Estimated by a model fitted to DFT

{"formula": "P6_3/mmc ZrNi3(0001)/P-3m1 MgBe2N2(0001) interface", "xc": "estimated r²SCAN+rVV10", "remark": "this method failed a lab check: work of separation", "ideal work of separation [J/m2]": 1.47}
{"formula": "R-3m PdCoO2(0001)/Cmcm ZrSi2(001) interface", "xc": "estimated r²SCAN+rVV10", "ideal work of separation [J/m2]": 5.09}
{"formula": "Fm-3m Rb2TeCl6(110)/Cc Cu2SiS3(010) interface", "xc": "estimated r²SCAN+rVV10", "ideal work of separation [J/m2]": 0.42}
{"formula": "thortveitite-structured Sc2Si2O7(110)–Al3Sc(111) interface", "xc": "estimated r²SCAN+rVV10", "remark": "this method failed a lab check: a work of adhesion's change between two substrates", "ideal work of separation [J/m2]": 0.91}
{"formula": "P-6m2 ZrTe(11-20)/Fd-3m SrPd2(100) interface", "xc": "estimated r²SCAN+rVV10", "ideal work of separation [J/m2]": 1.85}
{"formula": "TiN(001) on VN(110) (rock salt structure)", "xc": "estimated r²SCAN+rVV10", "remark": "this method has passed no lab check, and failed one on pairs that react", "ideal work of separation [J/m2]": 2.4}
{"formula": "P4/mbm V3B2(110)/P6_3/mmc Ta3AlC2(0001) interface", "xc": "estimated r²SCAN+rVV10", "ideal work of separation [J/m2]": 6}
{"formula": "Im-3m V(100)/P4/mmm SrNb4O6(001) interface", "xc": "estimated r²SCAN+rVV10", "ideal work of separation [J/m2]": 3.46}